| compound | functional | remark | work of separation [J/m²] |
|---|---|---|---|
| Ni(111) on TaB(101) (CrB structure) | ML-r²SCAN+rVV10 | this method failed a lab check | 4.55 |
| Os (0001) on top of MgSiN₂ (010) (β-NaFeO2 structure) | ML-r²SCAN+rVV10 | this method failed a lab check | 2.30 |
| AgMg (110) on top of RuB₂ (210) (ruthenium diboride structure) | ML-r²SCAN+rVV10 | this method failed a lab check | 2.51 |
| Ti (0001) on top of LiAlO₂ (100) (γ-LiAlO2 structure) | ML-r²SCAN+rVV10 | this method failed a lab check | 1.39 |
| Pb (111) on top of Hf-terminated SrHfO₃ (101) (orthorhombic perovskite structure) | ML-r²SCAN+rVV10 | this method failed a lab check | 0.61 |
| Pd (111) on top of TiSi₂ (010) (C49 structure) | ML-r²SCAN+rVV10 | this method failed a lab check | 4.34 |
| Pb (111) on top of RuB₂ (110) (ruthenium diboride structure) | ML-r²SCAN+rVV10 | this method failed a lab check | 1.60 |
| Zn(0001) on SiC(10−10) (4H structure) | ML-r²SCAN+rVV10 | this method failed a lab check | 2.13 |
| CuZn (110) on top of ReB₂ (112̄0) (rhenium diboride structure) | ML-r²SCAN+rVV10 | this method failed a lab check | 3.80 |
| Bi(0001) on ZrO2(111) (baddeleyite structure) | ML-r²SCAN+rVV10 | this method failed a lab check | 0.35 |
| V (110) on top of ZnGa₂O₄ (001) (spinel structure) | ML-r²SCAN+rVV10 | this method failed a lab check | 2.49 |
| Cr (110) on top of MoO₃ (100) (molybdite structure) | ML-r²SCAN+rVV10 | this method failed a lab check | 2.65 |
| Sr (111) on top of Al₂O₃ (011̄2) (corundum structure) | ML-r²SCAN+rVV10 | this method failed a lab check | 1.22 |
| CoAl (110) on top of WO₃ (001) (monoclinic tungsten trioxide structure) | ML-r²SCAN+rVV10 | this method failed a lab check | 1.05 |
| Rh (001) on top of WB (110) (α-MoB structure) | ML-r²SCAN+rVV10 | this method failed a lab check | 4.86 |
| Pt(111) on Al-ended V2AlC(0001) (211 MAX structure) | ML-r²SCAN+rVV10 | this method failed a lab check | 4.81 |
| Ni (001) on top of Sr-terminated SrVO₃ (001) (cubic perovskite structure) | ML-r²SCAN+rVV10 | this method failed a lab check | 1.36 |
| Cr(110) on WO2(100) (tugarinovite structure) | ML-r²SCAN+rVV10 | this method failed a lab check | 2.75 |
| Sb (0001) on top of Zr-terminated Zr₂SnC (0001) (211 MAX structure) | ML-r²SCAN+rVV10 | this method failed a lab check | 2.11 |
| TiN (001) on top of SrO (001) (rock salt structure) | ML-r²SCAN+rVV10 | this method failed a lab check | 0.68 |
| Cu₃Au (111) on top of LiCl (001) (rock salt structure) | ML-r²SCAN+rVV10 | this method failed a lab check | 0.39 |
| Ni (111) on top of RhSi (110) (FeSi structure) | ML-r²SCAN+rVV10 | this method failed a lab check | 3.71 |
| RuAl (110) on top of YF₃ (111) (β-YF3 structure) | ML-r²SCAN+rVV10 | this method failed a lab check | 0.67 |
| Mg (0001) on top of MgGa₂O₄ (001) (spinel structure) | ML-r²SCAN+rVV10 | this method failed a lab check | 0.84 |